Estimated by a model fitted to DFT

Ta (110) [Im-3m]/SiO2 (001) [I-42d] stack by estimated r2SCAN+rVV10 (remark: this method failed a lab check: work of separation) → work of separation 2.76 J/m²
Ti3O (10-10) [P-31c]/B6O (0001) [R-3m] stack by estimated r2SCAN+rVV10 (remark: this method failed a lab check: work of separation) → work of separation 3.67 J/m²